This document contains no calculations or measurements, only machine-learned estimates of what each named method would give. Some random noise has been added.

[ML-estimated r2SCAN] The relaxed work of adhesion for the Ir(111)/β-YF3-type YF3(111) stack with 5.0 atoms/nm² of O between the layers (remark: not checked against measurements) is 0.2 J/m2.
The ML-estimated r2SCAN prediction for the relaxed work of separation (impurity left on the energetically preferred surface) of Al-ended AlB2(0001) (aluminium diboride structure) coated with Tl(0001), with C at 2.9 atoms per nm² at the boundary (remark: not checked against measurements) is about 1.1 J/m2.
We consider CoAl(110) on WSi-ended W5Si3(110) (W5Si3 structure) with an amount of B equivalent to 0.50 ML trapped beneath the film (remark: this method has passed no lab check, and failed one on pairs that react), for which the ML-estimated r2SCAN+rVV10 work of separation (relaxed, with the impurity staying on whichever surface gives the lower energy) is 4.0 J/m2.
What does ML-estimated r2SCAN+rVV10 give for the separation energy per unit area (after relaxation, impurity kept on the side that minimizes the energy) of Ru(0001) in contact with V-ended aluminium diboride-type VB2(0001) across an interface containing Ti at 3.7 atoms per nm² (remark: this method has passed no lab check, and failed one on pairs that react)? 4.71 J/m2.
For Au(001) bonded to TiN(001) (rock salt structure) with 13.7 atoms of S per square nanometre in between (remark: this method has passed no lab check, and failed one on pairs that react), the ML-estimated r2SCAN+rVV10 relaxed separation work (lower of the values for leaving the impurity on the film or on the substrate) is 0.66 J/m².
If you need the relaxed work of adhesion for the Cr(110)-on-TaN(10-10) (tungsten carbide structure) interface carrying B at a dose of 1.4e15 cm^-2 (remark: this method has passed no lab check, and failed one on pairs that react), ML-estimated r2SCAN+rVV10 gives 2.1 J/m2.
